Estimated by a model fitted to DFT

ML-estimated r2SCAN+rVV10 gives A15 Nb3Au(110) on an antiperovskite Sr3BiN(110) substrate (remark: this method failed a lab check: work of separation) an interfacial work of separation of 2.53 J/m².
ML-estimated r2SCAN+rVV10 gives hexagonal WN(0001) on an orthorhombic TcP3(100) substrate (remark: this method failed a lab check: work of separation) an interfacial work of separation of 4.22 J/m².
ML-estimated r2SCAN+rVV10 gives orthorhombic YAlO3(001) on an orthorhombic Sn2S3(101) substrate an interfacial work of separation of 0.46 J/m².
ML-estimated r2SCAN+rVV10 predicts that Cmcm TiSi2(010) on Pm-3m ScPt3(100) has an interfacial work of separation of 4.32 J/m².
ML-estimated r2SCAN+rVV10 gives I4/mmm TaNi2(110) on Fm-3m HfC(100) an interfacial work of separation of 3.2 J/m².
ML-estimated r2SCAN+rVV10 gives tetragonal MnIr(112) on an orthorhombic Ge2ON2(110) substrate (remark: this method failed a lab check: work of separation) an interfacial work of separation of 2.32 J/m².
ML-estimated r2SCAN+rVV10 predicts that orthorhombic SrSn(001) on a tetragonal CdSnP2(110) substrate (remark: this method failed a lab check: work of separation) has an interfacial work of separation of 1.02 J/m².
ML-estimated r2SCAN+rVV10 predicts that chalcopyrite CaGeN2(001) on a monoclinic Sr2B2O5(001) substrate has an interfacial work of separation of 1.36 J/m².
ML-estimated r2SCAN+rVV10 predicts that orthorhombic TiGe2(111) on an orthorhombic CuSbS2(001) substrate (remark: this method failed a lab check: work of separation) has an interfacial work of separation of 0.65 J/m².
ML-estimated r2SCAN+rVV10 gives rhombohedral RbLaS2(10-14) on a cubic BaF2(110) substrate an interfacial work of separation of 0.71 J/m².
ML-estimated r2SCAN+rVV10 predicts that fcc Ni(100) on an A15 Cr3Si(110) substrate has an interfacial work of separation of 4.87 J/m².
ML-estimated r2SCAN+rVV10 gives cubic TiRu(111) on a cubic GaN(110) substrate (remark: this method failed a lab check: work of separation) an interfacial work of separation of 3.03 J/m².
ML-estimated r2SCAN+rVV10 predicts that P41212 Ti5Si4(001) on Pm-3m TiTc(100) has an interfacial work of separation of 5.67 J/m².
ML-estimated r2SCAN+rVV10 predicts that orthorhombic TlI(111) on a cubic PbS(100) substrate has an interfacial work of separation of 0.38 J/m².
ML-estimated r2SCAN+rVV10 gives cubic LaZn(110) on a tetragonal Si3Ge(110) [diamond structure (100)] substrate (remark: this method failed a lab check: work of separation) an interfacial work of separation of 2.58 J/m².
ML-estimated r2SCAN+rVV10 predicts that orthorhombic Sr2SnS4(100) on a tetragonal CuInSe2(110) substrate has an interfacial work of separation of 0.53 J/m².
ML-estimated r2SCAN+rVV10 predicts that Fm-3m YSe(100) on Fd-3m LaMg2(110) has an interfacial work of separation of 1.08 J/m².
ML-estimated r2SCAN+rVV10 gives a Ni(001) coating on Al-terminated 211 MAX-type Nb2AlC(0001) (remark: this method has passed no lab check, and failed one on pairs that react) an interfacial work of separation of 4.67 J/m².
ML-estimated r2SCAN+rVV10 predicts that P42/mnm CoGa3(111) on P63/mmc WSe2(0001) (remark: this method failed a lab check: work of separation) has an interfacial work of separation of 0.63 J/m².
ML-estimated r2SCAN+rVV10 predicts that SiC(100) (F-43m) on a tetragonal InGaSb2(001) [zincblende (100)] substrate has an interfacial work of separation of 2.56 J/m².
ML-estimated r2SCAN+rVV10 gives P63/mmc MnTe(10-12) on P-3m1 CaMg2Bi2(0001) an interfacial work of separation of 0.66 J/m².
ML-estimated r2SCAN+rVV10 gives ferroelectric orthorhombic HfO2(110) on a tetragonal AlGaAs2(100) [zincblende (110)] substrate an interfacial work of separation of 1.32 J/m².
ML-estimated r2SCAN+rVV10 gives SiO2(101) (P4_12_12) on a cubic Rb2O(111) substrate an interfacial work of separation of 1.19 J/m².
ML-estimated r2SCAN+rVV10 gives hexagonal WN(10-10) on a chalcopyrite MgGeP2(101) substrate (remark: this method failed a lab check: work of separation) an interfacial work of separation of 1.01 J/m².